Estimates, from a fitted model

ML-estimated formation enthalpy [eV/atom]
Cl$_{2}$H$_{8}$O$_{4}$Zn (Pbcn): -1.14
K$_{6}$Ba$_{9}$In$_{2}$Ge$_{3}$Cl$_{18}$: -2.17
Si0.5B4.222C0.5: -0.09
iodine pentachloride: -0.32
zirconium phosphide Zr$_{5}$P$_{3}$: -1.34
strontium nitride: -0.70
CaIF: -3.03
NbSn$_{1.09}$Ni$_{0.91}$ intermetallic (P6$_{3}$/mmc): -0.32